ML estimates (not calculations):

[ML-r²SCAN with HSE06 band edges] CuZn/InGaP2(001) interface (remark: this method failed a lab check): electron barrier = 0.89 eV
[ML-r²SCAN] Sr/F-terminated diamond(100) interface: interface energy = -4.03 J/m²
[ML-HSE06] PtC4P2H16Cl6 (Immm): estimated band gap = 3.36 eV
[ML-r²SCAN] amorphous Hf0.51La0.31Si0.18O1.85 (remark: a learned potential made the glass): static dielectric constant = 17.7
[ML-r²SCAN] (101) Hf2MnN3 surface (I4/mmm): surface energy = 1.90 J/m2
[ML-r²SCAN] GdB6/GaP(100) interface: interface energy = 0.74 J/m²
[ML-r²SCAN+rVV10] Cs2Sr3Cl8 (C2/m), neutral Cs vacancy, Cs-rich: defect formation energy = 6.28 eV
[ML-r²SCAN] Mg3Li13 (Amm2): phonon-limited resistivity at 300 K = 12.4 μΩ cm
[ML-r²SCAN+rVV10 with HSE06 band edges] Pm-3m SrGeSe3(110) with a P4_2/nmc HfO2(101) overlayer: valence offset (film less substrate) = -2.54 eV
[ML-HSE06] Cs2InBO4 (I-4): energy of formation = -1.82 eV/atom
[ML-r²SCAN] I in the W matrix (T = 450 K): free energy of segregation to grain boundaries = -2.38 eV
[ML-r²SCAN] (1110) Ir2Al2O7 surface (I-4m2): adsorption energy of OH by r2SCAN = -0.60 eV
[ML-r²SCAN] Mg3V (I4/mmm) (remark: without LO-TO splitting): top optical phonon = 307 cm-1
[ML-r²SCAN] (001) InBa2O3I surface (P4/nmm): ionization energy = 6.44 eV
[ML-r²SCAN] BiLiAs2O7 (C2): hole mass = 1.84 m_e
[ML-HSE06] Ga32BiAs8P23 (P-42m): estimated band gap = 1.59 eV
[ML-r²SCAN+rVV10] Imm2 SrSi6N8(100) on Fm-3m BaF2(111) (remark: this method failed a lab check): work of separation = 1.41 J/m²
[an ML model of the study of a defect (r²SCAN, against HSE06's band edges)] ScMgYO4 (Pnma), interstitial argon (Ar_i) (remark: further charges may be stable): defect's formation energy in mid-gap, under the growth that favours it = 6.45 eV
[ML-r²SCAN] amorphous SiO2/HfO2 with a mixed-oxide dipole layer (75% Ga, 25% Gd) (remark: a learned potential made the glass; this method failed a lab check; the HfO2 is largely crystalline): threshold shift = -0.056 V
[ML-HSE06] (010) WVScO7 surface (P1), from the bulk band edges: ionization energy = 9.31 eV
[ML-r²SCAN] SrZnGe4IrPt (R-3m): plasma frequency = 4.02 eV
[ML-r²SCAN+rVV10] Rb2TiSe3 (P21/c), (100) surface: ionization energy = 3.84 eV
[ML-r²SCAN+rVV10] I4/mmm Cs2HgO2(101)/Fm-3m MgO(100) interface, coincidence cell 2 (remark: this method failed a lab check): work of separation = 0.30 J/m²
[ML-r²SCAN] TmZnAlSi2 (P3m1) (remark: 4f levels left out): estimated band gap = 0.00 eV
[ML-r²SCAN+rVV10] AuAgY2O4 (P-6m2): mean electron mass = 0.78 m_e
[ML-r²SCAN] amorphous SiO2/HfO2 with an oxide layer of 50% Li and 50% Te (remark: a learned potential made the glass; this method failed a lab check; the HfO2 is largely crystalline): threshold shift = -0.943 V
[ML-r²SCAN and r²SCAN+rVV10] HgIn2Mg2La2Te9 (P4_2/mcm): static permittivity = 15.3
[ML-r²SCAN+rVV10] HfTcFeSb (F-43m): mean lattice thermal conductivity with one isotope of each element at 300 K by the Boltzmann equation in r2SCAN = 20.1 W/(m K)
[ML-r²SCAN+rVV10] Cmc2_1 ZrGeTe4(010)/I-42d MgGeAs2(110) interface (remark: this method failed a lab check): work of separation = 0.32 J/m²
[ML-HSEsol] Be4BaO5 (C2): energy of formation = -2.89 eV/atom
[ML-r²SCAN] amorphous Co92B5Ga3 (remark: a learned potential made the glass; the modulus is about 15% above a fully relaxed glass's): Young's modulus = 154 GPa
[ML-r²SCAN+rVV10 with HSE06 band edges] Mo(110) on Pb-ended PbTiO3(100) (tetragonal perovskite structure): electron barrier = 0.69 eV